Q: What does ML-r²SCAN give for NiAg$_4$Si$_2$S$_7$ (C2) (at a temperature of 300 K)?
A: The frequency below which heat is carried (90%) is 137 cm-1.

Q: What does ML-r²SCAN give for AlPd$_9$Sn$_2$ intermetallic (P4/mmm)?
A: The reflectance (450 nm) is 62.3 %.